Machine-learning estimates, not calculations

Formula  Method  Remark  Work of separation [J/m²]
TaNi3 (100) (Pmmn) on a Ta2N (0001) (P-31m) substrate  ML-predicted r2SCAN+rVV10  -  5.4
InTe (110) (Fm-3m) on a HfSe3 (10-1) (P21/m) substrate  ML-predicted r2SCAN+rVV10  this method failed a lab check: work of separation  0.54
P4/mmm TiAl(110) on Fm-3m Li2Se(110)  ML-predicted r2SCAN+rVV10  this method failed a lab check: work of separation  1.07
KCl (100) (Fm-3m) on a PbCl2 (100) (Pnma) substrate  ML-predicted r2SCAN+rVV10  -  0.19
CuAlO2 (01-12) (R-3m) on a KMgH3 (110) (Pm-3m) substrate  ML-predicted r2SCAN+rVV10  -  0.78
P-3m1 Mg3Sb2(0001) on I222 Ag2BaSnS4(100)  ML-predicted r2SCAN+rVV10  -  0.49
MoB2 (01-12) (R-3m) on a HfB2 (0001) (P6/mmm) substrate  ML-predicted r2SCAN+rVV10  -  4.6
DyCl3 (010) (Cmcm) on an InAs (111)A (F-43m) substrate  ML-predicted r2SCAN+rVV10  -  0.41
In (101) (I4/mmm) on an Ag (100) (Fm-3m) substrate  ML-predicted r2SCAN+rVV10  -  1.69
Au(111) on Y2Si2O7(111) (thortveitite structure)  ML-predicted r2SCAN+rVV10  this method failed a lab check: a work of adhesion's change between two substrates  0.65
Pm-3m ScAl3(111) on Fm-3m PbF2(110)  ML-predicted r2SCAN+rVV10  this method failed a lab check: work of separation  0.7
P-6m2 WN(10-10) on P63mc CdSe(11-20)  ML-predicted r2SCAN+rVV10  this method failed a lab check: work of separation  0.37
P-43m Cu3VS4(100) on Fd-3m C(100)  ML-predicted r2SCAN+rVV10  -  1.82
F-43m GaSb(110) on R-3m B6P(0001)  ML-predicted r2SCAN+rVV10  -  1.89
LaMg2 (111) (Fd-3m) on a Ta (110) (Im-3m) substrate  ML-predicted r2SCAN+rVV10  -  2.71
Co2Si (001) (Pnma) on a ScNbO4 (010) (P2/c) substrate  ML-predicted r2SCAN+rVV10  this method failed a lab check: work of separation  1.03
Na(110) on Mo-ended MoB2(0001) (rhombohedral MoB2 structure)  ML-predicted r2SCAN+rVV10  this method has passed no lab check, and failed one on pairs that react  1.45
YSi2 (001) (I41/amd) on a Mg3Sb2 (0001) (P-3m1) substrate  ML-predicted r2SCAN+rVV10  this method failed a lab check: work of separation  0.99
Fe3C (010) (Pnma) on a BaI2 (001) (Pnma) substrate  ML-predicted r2SCAN+rVV10  this method failed a lab check: work of separation  0.63
R-3m HgIn(01-12) on P-62m Pd2Si(11-21)  ML-predicted r2SCAN+rVV10  -  1.81
Fdd2 Ag2O3(110) on P21/c Bi2O3(10-1)  ML-predicted r2SCAN+rVV10  -  1.25
Pmmn Cu3Sn(100) on P-3m1 SrMg2Sb2(0001)  ML-predicted r2SCAN+rVV10  this method failed a lab check: work of separation  0.95
Ta (110) deposited on tugarinovite-structured MoO2 (010)  ML-predicted r2SCAN+rVV10  this method has passed no lab check, and failed one on pairs that react  3.86
ZrMo2 (100) (Fd-3m) on an YPt3 (100) (Pm-3m) substrate  ML-predicted r2SCAN+rVV10  -  5.31